{"compound": "Pnma CaTiO3(001) on Pbcn BiVO4(010)", "method": "ML-r2SCAN+rVV10 with HSE06 band edges", "valence-band offset (CaTiO3 minus BiVO4) [eV]": -0.17}
{"compound": "cubic Nb15Rh", "space_group": "Pm-3m", "system": "(110) facet", "method": "ML-r²SCAN", "vacuum work function [eV]": 4.48}
{"compound": "rhombohedral Mg6Mn9Al3Hg2C20", "space_group": "R32", "system": "(02-21) facet", "method": "ML-r2SCAN+rVV10", "vacuum work function [eV]": 4.04}
{"compound": "orthorhombic K2BaCeS4", "space_group": "Imma", "system": "(121) facet", "method": "ML-r2SCAN+rVV10", "surface energy γ [J m⁻²]": 0.47}
{"compound": "Hg2SO4", "space_group": "P2/c", "method": "ML-r²SCAN", "ε_elec from r2SCAN": 3.91}
{"compound": "hexagonal LiN3·H2O", "space_group": "P6_3/mcm", "method": "ML-r²SCAN", "remark": "without LO-TO splitting", "highest phonon wavenumber at q = 0 (without LO–TO splitting) [1/cm]": 3542}
{"compound": "melt-quenched amorphous GeO2-SrO (molar ratio 80:20)", "method": "ML-r2SCAN+rVV10", "remark": "a learned potential made the glass", "E_form [eV per atom]": -2.01}
{"compound": "HfNCl", "space_group": "P21/c", "method": "ML-GW (G0W0 from r2SCAN)", "estimated band gap [eV]": 4.22}